Estimated by a model fitted to DFT

formula  method  remark  result
R-3m PtCoO2(0001) on R-3m RbLuO2(0001)  estimated r²SCAN+rVV10  this method failed a lab check: work of separation  ideal work of separation (W_sep) 1.45 J/m2
Pm-3m ScAl3(100) on I41/amd HfSiO4(110)  estimated r²SCAN+rVV10  this method failed a lab check: work of separation  ideal work of separation (W_sep) 1.18 J/m2
orthorhombic V3B4 (001)/tetragonal TaP (101)  estimated r²SCAN+rVV10  -  ideal work of separation (W_sep) 4.19 J/m2
Pnma ZrPtGe(001) on P4/mmm CuAu(001)  estimated r²SCAN+rVV10  -  ideal work of separation (W_sep) 3.46 J/m2
Pm-3m ZrRu(100) on Im-3m Ta(110)  estimated r²SCAN+rVV10  -  ideal work of separation (W_sep) 5.37 J/m2
P63/m Nb3S4(10-10) on Fm-3m BaF2(110)  estimated r²SCAN+rVV10  this method failed a lab check: work of separation  ideal work of separation (W_sep) 0.88 J/m2
Pm-3m SrTl(110) on Fm-3m Rh(111)  estimated r²SCAN+rVV10  -  ideal work of separation (W_sep) 2.84 J/m2
orthorhombic Ta5B6 (010)/cubic MgAu (111)  estimated r²SCAN+rVV10  -  ideal work of separation (W_sep) 2.9 J/m2
orthorhombic LaRhO3 (001)/rhombohedral KPrO2 (10-14)  estimated r²SCAN+rVV10  -  ideal work of separation (W_sep) 1.3 J/m2
R-3c LaCuO3(11-20) on Fd-3m YIr2(100)  estimated r²SCAN+rVV10  -  ideal work of separation (W_sep) 3.3 J/m2
Ca (111) on a BaWO4 (001) substrate  estimated r²SCAN+rVV10  this method failed a lab check: a work of adhesion's change between two substrates  separation work 0.92 J/m2
hexagonal Ho (10-11)/hexagonal LaZn5 (10-10)  estimated r²SCAN+rVV10  -  ideal work of separation (W_sep) 2.79 J/m2
cubic Ir (100)/cubic CoSi (100)  estimated r²SCAN+rVV10  -  ideal work of separation (W_sep) 4.9 J/m2
tetragonal SnO2 (110)/wurtzite-derived Mg2PN3 (100)  estimated r²SCAN+rVV10  -  ideal work of separation (W_sep) 1.1 J/m2
β-Co (100)/orthorhombic GeF2 (100)  estimated r²SCAN+rVV10  this method failed a lab check: work of separation  ideal work of separation (W_sep) 1.06 J/m2
orthorhombic Zr2Se (010)/trigonal PtSe2 (0001)  estimated r²SCAN+rVV10  -  ideal work of separation (W_sep) 2.3 J/m2